# ML estimates for known or invented materials

Formula  Symmetry  Functional  Predicted band gap [eV]
Hg₃Zn₂Mg₃Ba₂Te₁₀  P1̄  ML-HSE06  1.72